# ML estimates for possibly hypothetical materials (not calculations)

formula	symmetry	system	method	remark	result
Cs₃MgVSe₅	P1̄	Se on the vanadium site, at the chemical potential limit most favorable to the defect	ML-r2SCAN+rVV10 with HSE06 band edges	further charges may be stable	formation energy ΔE_f with the Fermi level at the center of the bandgap 1.11 eV
MgSnP2	Pbam	O on P's site, in the growth that favours it most	ML-r2SCAN+rVV10 with HSE06 band edges	further charges may be stable	formation energy ΔE_f with the Fermi level at the center of the bandgap 2.51 eV
SrSbF5	Pbcm	F vacancy, in the growth that favours it most	ML-r2SCAN with HSE06 band edges	further charges may be stable	formation energy ΔE_f with the Fermi level at the center of the bandgap 0.84 eV
LiC₂O₂	C2/m	O-site Cl, at the chemical potential limit most favorable to the defect	ML-r2SCAN with HSE06 band edges	further charges may be stable	formation energy ΔE_f with the Fermi level at the center of the bandgap 2.26 eV
SiS2	P-3m1	N on Si's site	an ML model of the study of a defect (r2SCAN+rVV10, against HSE06's band edges)	further charges may be stable	defect formation energy at mid-gap under the most favorable growth conditions 3.63 eV
BiInSeS₂	P2₁/m	H interstitial	an ML model of the study of a defect (r2SCAN+rVV10, against HSE06's band edges)	further charges may be stable	defect formation energy at mid-gap under the most favorable growth conditions 0.73 eV
Sn3O4	P21/c	Cl on O's site, in the growth that favours it most	ML-r2SCAN+rVV10 with HSE06 band edges	further charges may be stable	formation energy ΔE_f with the Fermi level at the center of the bandgap 1.22 eV
Ba3Sr9Bi4Br12	Pmmm	interstitial H	an ML model of the study of a defect (r2SCAN, against HSE06's band edges, with one trapped carrier's self-interaction removed)	further charges may be stable	defect formation energy at mid-gap under the most favorable growth conditions 0.98 eV
CsHoZnTe₃	Cmcm	Zn-site Cu, at the chemical potential limit most favorable to the defect	ML-r2SCAN+rVV10 with HSE06 band edges	further charges may be stable	formation energy ΔE_f with the Fermi level at the center of the bandgap -0.30 eV
CdZn₇Se₈	F4̄3m	Zn-site Y, at the chemical potential limit most favorable to the defect	ML-r2SCAN with HSE06 band edges	further charges may be stable	formation energy ΔE_f with the Fermi level at the center of the bandgap 0.83 eV
wurtz-stannite Cu₂ZnSiS₄	-	Zn-site Eu, at the chemical potential limit most favorable to the defect	ML-r2SCAN with HSE06 band edges	further charges may be stable	formation energy ΔE_f with the Fermi level at the center of the bandgap 1.31 eV
Mg₂Ge₃O₈	C2/m	O-site N, at the chemical potential limit most favorable to the defect	ML-r2SCAN with HSE06 band edges	further charges may be stable	formation energy ΔE_f with the Fermi level at the center of the bandgap 2.81 eV
CeHf3O8	P-1	Al on Hf's site, in the growth that favours it most	ML-r2SCAN with HSE06 band edges	further charges may be stable	formation energy ΔE_f with the Fermi level at the center of the bandgap 1.71 eV
In3GaSb4	P-43m	interstitial H	an ML model of the study of a defect (r2SCAN+rVV10, against HSE06's band edges)	further charges may be stable	defect formation energy at mid-gap under the most favorable growth conditions 1.73 eV
PdGeS3	C2/m	Sb on S's site	an ML model of the study of a defect (r2SCAN+rVV10, against HSE06's band edges)	further charges may be stable	defect formation energy at mid-gap under the most favorable growth conditions 1.68 eV
Zn₄Ga₃Al₅O₁₆	R32	Cl interstitial	an ML model of the study of a defect (r2SCAN, against HSE06's band edges)	further charges may be stable	defect formation energy at mid-gap under the most favorable growth conditions 6.65 eV
Nd₃HfAs₃Se₅	P1̄	Hf-site Nb, at the chemical potential limit most favorable to the defect	ML-r2SCAN+rVV10 with HSE06 band edges	further charges may be stable	formation energy ΔE_f with the Fermi level at the center of the bandgap 0.95 eV
Ba₃Ta₂O₂(PO₄)₄	P1̄	Ta interstitial, at the chemical potential limit most favorable to the defect	ML-r2SCAN with HSE06 band edges	further charges may be stable	formation energy ΔE_f with the Fermi level at the center of the bandgap 1.66 eV
Tl₃Y₂ScS₆	C2/m	Sc vacancy, at the chemical potential limit most favorable to the defect	ML-r2SCAN+rVV10 with HSE06 band edges	further charges may be stable	formation energy ΔE_f with the Fermi level at the center of the bandgap -0.26 eV
CO2	Pa-3	interstitial Br	an ML model of the study of a defect (r2SCAN+rVV10, against HSE06's band edges)	further charges may be stable	defect formation energy at mid-gap under the most favorable growth conditions 3.55 eV
ZnAlSbTe	R3m	Si on Al's site, in the growth that favours it most	ML-r2SCAN with HSE06 band edges	further charges may be stable	formation energy ΔE_f with the Fermi level at the center of the bandgap 1.06 eV
SrIn₂O₄	Cmcm	In vacancy, at the chemical potential limit most favorable to the defect	ML-r2SCAN with HSE06 band edges	further charges may be stable	formation energy ΔE_f with the Fermi level at the center of the bandgap 4.18 eV
CaBi₂TiO₆	R3	Ca-site Li, at the chemical potential limit most favorable to the defect	ML-r2SCAN with HSE06 band edges	further charges may be stable	formation energy ΔE_f with the Fermi level at the center of the bandgap -0.39 eV
MgGeO₃	Cmcm	Mg-site Ni, at the chemical potential limit most favorable to the defect	ML-r2SCAN with HSE06 band edges	further charges may be stable	formation energy ΔE_f with the Fermi level at the center of the bandgap 0.08 eV